Calculated results with some random noise added

approximate r2SCAN run on GeO2 in P3121, F(i)(-1), α-quartz finished: hopping barrier for long-range diffusion (along [0 0 1]) = 0.37 eV